Ca1 O4 Sm2 [Pnma], calcium monovacancy / an ML model of the study of a defect (r2SCAN, against HSE06's band edges, with one trapped carrier's self-interaction removed) (remark: further charges may be stable) / defect formation energy at mid-gap under the most favorable growth conditions: 0.14 eV
Au1 C48 Mg31 [Cm], bismuth dopant on a carbon site, under the most favorable growth conditions for the defect / ML-r2SCAN with HSE06 band edges (remark: further charges may be stable) / formation energy (E_F = E_g/2): 3.76 eV
Be3 Hg1 Se4 [P-43m], hydrogen interstitial / an ML model of the study of a defect (r2SCAN, against HSE06's band edges) (remark: further charges may be stable) / defect formation energy at mid-gap under the most favorable growth conditions: 2.02 eV
strontium molybdate(VI) [P1], niobium dopant on a molybdenum site, under the most favorable growth conditions for the defect / ML-r2SCAN with HSE06 band edges (remark: further charges may be stable) / formation energy (E_F = E_g/2): 1.70 eV
dysprosium sesquioxide [P-3m1], phosphorus dopant on an oxygen site, under the most favorable growth conditions for the defect / ML-r2SCAN with HSE06 band edges (remark: further charges may be stable) / formation energy (E_F = E_g/2): 2.68 eV
O15 Rb4 U5 [P4/mmm], niobium dopant on a uranium site / an ML model of the study of a defect (r2SCAN, against HSE06's band edges) (remark: further charges may be stable) / defect formation energy at mid-gap under the most favorable growth conditions: 1.20 eV
InAlSb2 [P-4m2], In on Al's site, in the growth that favours it most / ML-r2SCAN with HSE06 band edges (remark: further charges may be stable) / formation energy (E_F = E_g/2): -0.03 eV
wurtzite-stannite Cu2HgSiS4, terbium dopant on a mercury site, under the most favorable growth conditions for the defect / ML-r2SCAN with HSE06 band edges (remark: further charges may be stable) / formation energy (E_F = E_g/2): 1.14 eV
Mo2 O11 P2 [Pnma], vanadium dopant on a molybdenum site, under the most favorable growth conditions for the defect / ML-r2SCAN with HSE06 band edges (remark: further charges may be stable) / formation energy (E_F = E_g/2): 2.18 eV
Be2CdZnSe4 [I-42m], Cd on Zn's site, in the growth that favours it most / ML-r2SCAN+rVV10 with HSE06 band edges (remark: further charges may be stable) / formation energy (E_F = E_g/2): 0.08 eV
BaMgSe2 [Pmc21], Mg on Ba's site, in the growth that favours it most / ML-r2SCAN+rVV10 with HSE06 band edges (remark: further charges may be stable) / formation energy (E_F = E_g/2): 0.77 eV
indium sesquitelluride [C2/m], carbon interstitial / an ML model of the study of a defect (r2SCAN+rVV10, against HSE06's band edges) (remark: further charges may be stable) / defect formation energy at mid-gap under the most favorable growth conditions: 3.84 eV
Cd3 Te4 Zn1 [I-42m], indium dopant on a cadmium site, under the most favorable growth conditions for the defect / ML-r2SCAN+rVV10 with HSE06 band edges (remark: further charges may be stable) / formation energy (E_F = E_g/2): 0.05 eV
Ba1 Cu6 S8 Si2 [Pbcm], copper on the silicon site, under the most favorable growth conditions for the defect / ML-r2SCAN with HSE06 band edges (remark: further charges may be stable) / formation energy (E_F = E_g/2): 0.46 eV
Cu2 In2 S1 Te3 [C2], zinc interstitial / an ML model of the study of a defect (r2SCAN+rVV10, against HSE06's band edges) (remark: further charges may be stable) / defect formation energy at mid-gap under the most favorable growth conditions: 2.26 eV
monoclinic dibarium magnesium disilicate, neodymium dopant on a barium site, under the most favorable growth conditions for the defect / ML-r2SCAN with HSE06 band edges (remark: further charges may be stable) / formation energy (E_F = E_g/2): -0.68 eV
aluminium nitride [P63mc], erbium dopant on an aluminum site, under the most favorable growth conditions for the defect / ML-r2SCAN with HSE06 band edges (remark: further charges may be stable) / formation energy (E_F = E_g/2): 1.86 eV
Al2 Se4 Yb1 [Cccm], selenium on the ytterbium site, under the most favorable growth conditions for the defect / ML-r2SCAN+rVV10 with HSE06 band edges (remark: further charges may be stable) / formation energy (E_F = E_g/2): 1.18 eV
CrRhO3 [R-3], N on O's site / an ML model of the study of a defect (r2SCAN+rVV10, against HSE06's band edges, with one trapped carrier's self-interaction removed) (remark: further charges may be stable) / defect formation energy at mid-gap under the most favorable growth conditions: 2.13 eV
C15H10N2O [P-1], hydrogen on the nitrogen site, under the most favorable growth conditions for the defect / ML-r2SCAN with HSE06 band edges (remark: further charges may be stable) / formation energy (E_F = E_g/2): 0.71 eV
Ag1 Cs1 Se4 [P212121], oxygen dopant on a selenium site, under the most favorable growth conditions for the defect / ML-r2SCAN+rVV10 with HSE06 band edges (remark: further charges may be stable) / formation energy (E_F = E_g/2): 1.20 eV
magnesium selenite [Pnma], sulfur interstitial, under the most favorable growth conditions for the defect / ML-r2SCAN with HSE06 band edges (remark: further charges may be stable) / formation energy (E_F = E_g/2): 6.70 eV
MgGeO3 [Cmcm], F on O's site, in the growth that favours it most / ML-r2SCAN with HSE06 band edges (remark: further charges may be stable) / formation energy (E_F = E_g/2): 0.08 eV
Ag1 Cu1 S4 W1 [I222], hydrogen interstitial / an ML model of the study of a defect (r2SCAN+rVV10, against HSE06's band edges) (remark: further charges may be stable) / defect formation energy at mid-gap under the most favorable growth conditions: 1.74 eV
cadmium diarsenide [I4122], oxygen dopant on an arsenic site, under the most favorable growth conditions for the defect / ML-r2SCAN+rVV10 with HSE06 band edges (remark: further charges may be stable) / formation energy (E_F = E_g/2): 1.63 eV
stannite-type AZTS, promethium dopant on a zinc site, under the most favorable growth conditions for the defect / ML-r2SCAN with HSE06 band edges (remark: further charges may be stable) / formation energy (E_F = E_g/2): 1.30 eV
Sr2O(CN2) [R-3m], interstitial Cu, in the growth that favours it most / ML-r2SCAN with HSE06 band edges (remark: further charges may be stable) / formation energy (E_F = E_g/2): 2.73 eV
tricalcium tungstate [R-3], lithium dopant on a calcium site, under the most favorable growth conditions for the defect / ML-r2SCAN with HSE06 band edges (remark: further charges may be stable) / formation energy (E_F = E_g/2): 0.74 eV
Cd1 K2 O2 [Pbcn], sulfur dopant on an oxygen site, under the most favorable growth conditions for the defect / ML-r2SCAN with HSE06 band edges (remark: further charges may be stable) / formation energy (E_F = E_g/2): 1.49 eV
Y2VO5 [Pnma], Mo on V's site / an ML model of the study of a defect (r2SCAN, against HSE06's band edges) (remark: further charges may be stable) / defect formation energy at mid-gap under the most favorable growth conditions: -0.10 eV
Na2AcTcN4 [Pmn21], Ac vacancy, in the growth that favours it most / ML-r2SCAN with HSE06 band edges (remark: further charges may be stable) / formation energy (E_F = E_g/2): 5.08 eV